# Learned estimates of DFT results for materials that may not exist (not first-principles results)

Calculations on As4 Co3 Fe1 O16 (P1̄, No. 2) with ML-r2SCAN+U yield a hole density of states mass of 7.7 m_e. Calculations on FrRh(SO4)2 (C2/m) with ML-r²SCAN yield a hole density of states mass of 8.7 m_e. With ML-r2SCAN+U+rVV10, we obtain for NiRe2O8 (P-3m1) a hole density of states mass of 6.2 m_e. With ML-r2SCAN+rVV10, we obtain for C₈H₄BrI₂ORb (P2₁/c, No. 14) a hole density of states mass of 5.4 m_e. With ML-r2SCAN+U, we obtain for Fe2 O24 P6 Sm3 Ta1 (P1, No. 1) a hole density of states mass of 13.9 m_e. With ML-r²SCAN, we obtain for Li6 O6 Pt1 Rb2 (R3̄, No. 148) a hole density of states mass of 7.5 m_e. With ML-r2SCAN+rVV10, we obtain for Ca1 Cl5 K2 Rb1 (I422, No. 97) a hole density of states mass of 7.2 m_e. With ML-r²SCAN, we obtain for Ba3 O9 Ti1 Zr2 (P3̄m1, No. 164) a hole density of states mass of 6.6 m_e.